According to ML-r2SCAN meta-GGA, the Pt-Co compound Pt2Co (P-3m1) has a predicted bandgap energy of 0.00 eV.
At the ML-r2SCAN meta-GGA level, a (001)-oriented surface of Zn-Ir-Co compound Zn4IrCo3 (P4mm) shows a γ_surf of 1.25 J/m².
According to ML-r2SCAN meta-GGA, Rh10Ti2Zr10Th3C5 (I4/mmm) has a bulk modulus B_0 of 169 GPa.
At the ML-HSE06 hybrid DFT level, the (130) surface of BeB2Se4 (Cmcm) (from the bulk band edges) shows a valence band maximum below the vacuum level of 5.92 eV.
At the ML-r2SCAN meta-GGA level, AlCa2O3Cl (P4/nmm) shows a bulk modulus B_0 of 72 GPa.
At the ML-r²SCAN+rVV10 level, a two-layer ReCl3 slab (remark: this method failed a lab check) shows a work of separation of 0.219 J/m².
At the ML-r2SCAN meta-GGA level, CuGe2PdAu4 (Cm) shows a plasma frequency ω_p of 5.31 eV.
At the ML-r²SCAN+rVV10 with HSE06 band edges level, the Ni3Si(110)/RhN(100) [F-43m] interface (remark: this method failed a lab check) shows an n-type SBH of 0.53 eV.
According to ML-r2SCAN meta-GGA, the point defect V_As^0 in Dy3Gd6As2P3S5 (P-4m2) (As-rich growth conditions) has an energy of formation of 3.61 eV.
According to ML-r2SCAN meta-GGA, Au alloyed with Pt (T = 650 K) has a grain boundary segregation free energy of -0.06 eV.
At the ML-r2SCAN meta-GGA level, AuPtPd14CoIn3 (P4/mmm) shows a predicted bandgap energy of 0.00 eV.
According to ML-r2SCAN meta-GGA, K2CoS2 (potassium cobalt sulfide) (Ibam) has a formation energy of -1.09 eV per atom.
At the ML-r²SCAN+rVV10 with HSE06 band edges level, F-43m AlAs(110) on I41/amd In2S3(001) shows a valence band offset of AlAs with respect to In2S3 of 1.14 eV.
According to ML-r2SCAN meta-GGA, the Co-Ni-Cu compound CoNiCu2 (R3m) has a plasma frequency ω_p of 6.57 eV.
At the ML-r2SCAN meta-GGA level, the Mg3Si/a-Al2O3 interface (remark: a learned potential made the glass) shows an unrelaxed W_ad of 1.84 J/m².
According to an ML model of a dielectric-dependent hybrid+SOC, NaNbO3/NaTaO3 on Ba0.5Pb0.5TiO3(001) (remark: this method failed a lab check) has a valence band offset of NaNbO3 with respect to NaTaO3 of 0.23 eV.
At the ML-r2SCAN meta-GGA level, RhW on amorphous HfSiO4 (remark: a learned potential made the glass) shows an unrelaxed W_ad of 1.23 J/m².
At the ML-r2SCAN meta-GGA level, the Sb3Sc/a-Al2O3 interface, with 7 O/nm² at the interface (remark: a learned potential made the glass) shows an unrelaxed W_ad of 2.91 J/m².
According to ML-r²SCAN+rVV10, Ge21Sb7Se20S52 glass (remark: a learned potential made the glass) has a ρ of 3.23 g/cc.
At the ML model of the study of adsorption in HSE06+D4 (starting from r²SCAN's structures) level, a (101)-oriented surface of Rb2Sm2Hf3O10 (rubidium samarium hafnium oxide) (I4/mmm) shows a ΔE_ads(CO) at the HSE06-D4 level of -0.92 eV.
According to ML-r2SCAN meta-GGA, AuSc2NpO8 (gold scandium neptunium oxide) (P-1) has a static k value of 18.4.
At the ML-HSE06 on a learned potential's paths level, Cu vacancy diffusion in Cu2SiS3 (Cc) (ion charge: 1, path: the easiest) shows a diffusion barrier of 0.63 eV.
According to ML-r²SCAN+rVV10 with HSE06 band edges, Ni(001) on LaInO3(100) (orthorhombic perovskite structure) has an n-type SBH of 1.42 eV.
According to ML-r²SCAN+rVV10 with HSE06 band edges, the point defect V_S in K2PtS2 (potassium platinum sulfide) (Immm) (in the growth environment that most promotes this defect) (remark: further charges may be stable) has a defect formation energy with E_F halfway between the VBM and CBM of 1.68 eV.
According to ML-r²SCAN with HSE06's shift, 62Nb2O5·38Sc2O3 glass (remark: a learned potential made the glass; this method failed a lab check) has a predicted Tauc optical gap of 4.34 eV.
According to ML-r2SCAN meta-GGA, CaSi on top of CdSe(10-10) has an interfacial energy γ of -1.59 J/m².
According to ML-r²SCAN+rVV10, C11H9N5S (P-1) has a predicted bandgap energy of 2.61 eV.
According to ML-r²SCAN+rVV10, Fm-3m Pt(111) on Fd-3m YRh2(100) (remark: this method failed a lab check) has a work of separation of 4.36 J/m².
At the ML-r²SCAN+rVV10 level, Sb16Te45Se39 glass (remark: a learned potential made the glass) shows a formation energy per atom of 0.01 eV per atom.
According to ML-r²SCAN with HSE06 band edges, the point defect La_i in LaScO3 (lanthanum scandate) (Pnma) (in the growth environment that most promotes this defect) (remark: further charges may be stable) has a defect formation energy with E_F halfway between the VBM and CBM of 3.87 eV.
At the ML-r2SCAN meta-GGA level, the Ta-Nb-Sn-W compound Ta15Nb4Sn6W8 (P3m1) shows a bulk modulus B_0 of 207 GPa.
According to ML-r²SCAN+rVV10 with HSE06 band edges, Im-3m Ra(110) on Aea2 Si2CN4(100) (remark: this method failed a lab check) has an n-type SBH of 2.16 eV.